Surrogate-model predictions

crystal & theory & remark & interfacial work of separation [J m⁻²] \\
\hline
WSi$_{2}$(110) on Ta$_{2}$AlC(0001) & ML-estimated r2SCAN+rVV10 & - & 5.13 \\
Co$_{2}$MnAl(100) on Th$_{2}$N$_{2}$Te(101) & ML-estimated r2SCAN+rVV10 & this method failed a lab check: work of separation & 1.69 \\
P63/mmc Ti3Al(10-10) on Imm2 Cu2SnTe3(121) & ML-estimated r2SCAN+rVV10 & - & 2.76 \\
TmAu(111) on tetragonal MoO$_{2}$(101) & ML-estimated r2SCAN+rVV10 & - & 3.07 \\